compound	space group	case	theory	migration energy barrier [eV]
Sr2OS	I-42d, #122	Sr_i migration, ion charge: 2, path: the easiest	ML-r2SCAN on a learned potential's paths	0.6
magnesium hafnate (MgHfO3)	R3c, #161	magnesium vacancy (Vac_Mg) diffusion, ion charge: 2, path: the easiest	ML-HSE06 on a learned potential's paths	2.8
SbO(PO4)	Fddd, #70	O_i migration, ion charge: -2, path: the easiest	ML-r2SCAN on a learned potential's paths	0.9
MgInPSe	R3m, #160	Se_i migration, path: the easiest	ML-HSE06 on a learned potential's paths	0.6